Surrogate-model predictions

| Crystal | Space group | System | Functional | Remark | Transition level above valence band (-1/-2) [eV] |
|---|---|---|---|---|---|
| diamond cubic Si | Fd-3m | Pt at a site normally held by Si paired with the Pd_Si substitutional defect at nearest-neighbour distance | surrogate HSE06 | shallow levels aren't counted | 1.05 |